# Surrogate-model predictions for real and hypothetical materials (not calculations)

When Ru₁₁HClO₄₇ [Cc] is calculated with ML-DFT-r2SCAN, the mean lattice thermal conductivity with one isotope of each element at 300 K by the Boltzmann equation in r2SCAN is 1.1 W/(m K).
When PdMgO₃ [R-3] (at 300 K) is calculated with ML-r2SCAN+rVV10, the isotopically pure lattice thermal conductivity is 26 W/(m K).
We ran ML-r2SCAN+rVV10 on NpRbS₂ [R-3m] (at 300 K) and found that its isotopically pure lattice thermal conductivity is 5 W/(m K).
When As₂Te₂Se [R-3m] is calculated with ML-r2SCAN+rVV10, the mean lattice thermal conductivity with one isotope of each element at 300 K by the Boltzmann equation in r2SCAN is 1.4 W/(m K).
When Cr₂Ba₃Se₆ [R-3c] (temperature: 300) is calculated with ML-r2SCAN+rVV10, the mean lattice thermal conductivity with one isotope of each element at 300 K by the Boltzmann equation in r2SCAN is 1.4 W/(m K).
When LiSr3TaO6 [P-1] (at 300 K) is calculated with ML-DFT-r2SCAN, the isotopically pure lattice thermal conductivity is 1.9 W/(m K).
When Sr₃As₄O₁₃ [P-1] (at 300 K) is calculated with ML-DFT-r2SCAN, the isotopically pure lattice thermal conductivity is 0.9 W/(m K).
We ran ML-DFT-r2SCAN on BeZn₃O₄ [P-43m] and found that its mean lattice thermal conductivity with one isotope of each element at 300 K by the Boltzmann equation in r2SCAN is 28 W/(m K).
We ran ML-DFT-r2SCAN on Li₃AsO₄ [P2/c] (at 300 K) and found that its isotopically pure lattice thermal conductivity is 10 W/(m K).
We ran ML-r2SCAN+U on V₂Mn₂ZnO₈ [Amm2] (at 300 K) and found that its isotopically pure lattice thermal conductivity is 2.5 W/(m K).
When NaGaTe2 [I-42d] (at 300 K) is calculated with ML-r2SCAN+rVV10, the isotopically pure lattice thermal conductivity is 0.7 W/(m K).
When Na5Mg2SbWSe2S8 [P1] (temperature: 300) is calculated with ML-DFT-r2SCAN, the mean lattice thermal conductivity with one isotope of each element at 300 K by the Boltzmann equation in r2SCAN is 0.6 W/(m K).
We ran ML-DFT-r2SCAN on SnV₄Ba₈S₂O₂₅ [P-1] (at 300 K) and found that its isotopically pure lattice thermal conductivity is 0.9 W/(m K).
We ran ML-DFT-r2SCAN on AgAsSe2 [P-1] (temperature: 300) and found that its mean lattice thermal conductivity with one isotope of each element at 300 K by the Boltzmann equation in r2SCAN is 0.6 W/(m K).
When SnY₄GeTe₄Se₂S₂ [P-1] is calculated with ML-r2SCAN+rVV10, the mean lattice thermal conductivity with one isotope of each element at 300 K by the Boltzmann equation in r2SCAN is 1.2 W/(m K).
When Hg₂In₂Al₂MgTe₉ [P1] is calculated with ML-r2SCAN+rVV10, the mean lattice thermal conductivity with one isotope of each element at 300 K by the Boltzmann equation in r2SCAN is 1.3 W/(m K).
We ran ML-r2SCAN+rVV10 on Bi₂MgTe₄ [P-6m2] (at 300 K) and found that its isotopically pure lattice thermal conductivity is 1.3 W/(m K).
We ran ML-DFT-r2SCAN on Zr₂MgO₅ [C2/m] and found that its mean lattice thermal conductivity with one isotope of each element at 300 K by the Boltzmann equation in r2SCAN is 6 W/(m K).
We ran ML-r2SCAN+rVV10 on ZnHgF₄ [I4₁/a] (at 300 K) and found that its isotopically pure lattice thermal conductivity is 1.4 W/(m K).
We ran ML-DFT-r2SCAN on Ti₇PtO₁₆ [P-42m] (temperature: 300) and found that its mean lattice thermal conductivity with one isotope of each element at 300 K by the Boltzmann equation in r2SCAN is 4 W/(m K).
We ran ML-DFT-r2SCAN on ScCaON [Pca2₁] and found that its mean lattice thermal conductivity with one isotope of each element at 300 K by the Boltzmann equation in r2SCAN is 12 W/(m K).
We ran ML-r2SCAN+rVV10 on Fr₂Se₂ [Immm] (at 300 K) and found that its isotopically pure lattice thermal conductivity is 0.6 W/(m K).
When Rb₂TeO₂ [Immm] (temperature: 300) is calculated with ML-DFT-r2SCAN, the mean lattice thermal conductivity with one isotope of each element at 300 K by the Boltzmann equation in r2SCAN is 1.2 W/(m K).
We ran ML-DFT-r2SCAN on RbHgAlTe3 [C2/c] (temperature: 300) and found that its mean lattice thermal conductivity with one isotope of each element at 300 K by the Boltzmann equation in r2SCAN is 0.32 W/(m K).